Estimated by a model fitted to DFT

| Formula | Method | Remark | Work of separation [J/m²] |
|---|---|---|---|
| Ni₃C(112̄3) on BiInO₃(010) | ML-r2SCAN+rVV10 | this method failed a lab check: work of separation | 1.77 |
| Im-3m Nb(100) on Pm-3m HfRu(111) | ML-r2SCAN+rVV10 | - | 4.7 |
| ScB₁₂(110) on Cr(110) | ML-r2SCAN+rVV10 | - | 5.41 |
| RuAl(100) on CaBr₂(010) | ML-r2SCAN+rVV10 | this method failed a lab check: work of separation | 1.03 |
| P63/mmc WB2(0001) on Fd-3m PrMg2(111) | ML-r2SCAN+rVV10 | - | 3.47 |
| SrTl(111) on SrNb₄O₆(001) | ML-r2SCAN+rVV10 | - | 1.61 |
| TiAl₃(112) on FeRh(110) | ML-r2SCAN+rVV10 | - | 3.86 |
| TaB₂(0001) on DyCl₃(001) | ML-r2SCAN+rVV10 | this method failed a lab check: work of separation | 1.08 |
| VRh₃(100) on ZnCr₂O₄(100) | ML-r2SCAN+rVV10 | this method failed a lab check: work of separation | 3.33 |
| P3121 IrGe4(0001) on Fm-3m Mg2Sn(111) | ML-r2SCAN+rVV10 | this method failed a lab check: work of separation | 1.34 |
| P4/mmm FeNi(101) on Cmcm HfSi2(010) | ML-r2SCAN+rVV10 | - | 4.19 |
| Dy(101̄1) on TiSi(001) | ML-r2SCAN+rVV10 | - | 2.93 |
| Pd(001) bonded to MgWO₄(010) | ML-r2SCAN+rVV10 | this method failed a lab check: a work of adhesion's change between two substrates | 0.83 |
| rhombohedral BaTiO₃(112̄0) on KMgF₃(110) | ML-r2SCAN+rVV10 | - | 2.24 |
| Pm-3m NdCd(100) on Pnma NiSi(111) | ML-r2SCAN+rVV10 | - | 3.4 |
| Pm-3n V3Ge(100) on P63/mmc Ti(0001) | ML-r2SCAN+rVV10 | - | 4.37 |
| Mo₃Si(111) on MnTe(0001) | ML-r2SCAN+rVV10 | this method failed a lab check: work of separation | 2.09 |
| I-42d CuGaSe2(110) on I-42d ZnSiAs2(110) | ML-r2SCAN+rVV10 | - | 1.42 |
| Hf₃Si₂(100) on FeNi₃(100) | ML-r2SCAN+rVV10 | - | 4.4 |
| P4/mmm NbRu(110) on P63/mmc NiSb(10-10) | ML-r2SCAN+rVV10 | - | 2.59 |
| CuS₂(100) on HfTe₃(001) | ML-r2SCAN+rVV10 | - | 0.31 |
| CuAlTe₂(001) on YF₃(010) | ML-r2SCAN+rVV10 | - | 0.21 |
| Fe₃Al(110) on CaO(100) | ML-r2SCAN+rVV10 | this method failed a lab check: work of separation | 1.26 |
| PdCu₃(111) on LaMg₃(111) | ML-r2SCAN+rVV10 | - | 2.67 |